# Learned estimates of DFT results for known or invented materials (not first-principles results)

Formula; Space group; Functional; Remark; Result
CaPt7Rh16(10-1); Cm, monoclinic; ML-r2SCAN meta-GGA; -; surface energy σ 2.21 J m⁻²
MoNi4O21Sr14; P4/m, tetragonal; ML-r²SCAN+U; -; modulus of rigidity 61 GPa
ScAgMo2O8; I-4m2; ML-HSE06 hybrid DFT; -; predicted bandgap energy 3.14 eV
As2Au4O11; P-1, triclinic; ML-r²SCAN+U; -; electron effective mass 2.43 m0
AlCY2(10-10); P63/mmc, hexagonal; ML-DFT (PBEsol); -; vacuum work function 2.77 eV
AuCo8PdSc10; P4/mmm, tetragonal; ML-r2SCAN meta-GGA; -; E_f -0.43 eV atom⁻¹
As3NaO12Th2; R-3c, rhombohedral; ML-r2SCAN meta-GGA; without LO-TO splitting; highest Γ-point phonon frequency 955 cm-1
glassy (SnO2)0.409(ZnO)0.419(In2O3)0.075(HfO2)0.097; -; ML-r²SCAN+rVV10; a learned potential made the glass; mass per unit volume 6.70 g/cm³
AgF3Ni; Cmcm, orthorhombic; ML-r²SCAN+U; -; bulk modulus B 93 GPa
LuSc2Zn6; P6/mmm, hexagonal; ML-r2SCAN meta-GGA; -; modulus of rigidity 57 GPa
H12N4O2Pb13S2; P-1, triclinic; ML-HSE06 hybrid DFT; -; predicted bandgap energy 1.70 eV
B15Mn7Si3V12(013); Immm, orthorhombic; ML-r2SCAN meta-GGA; -; surface energy σ 2.85 J m⁻²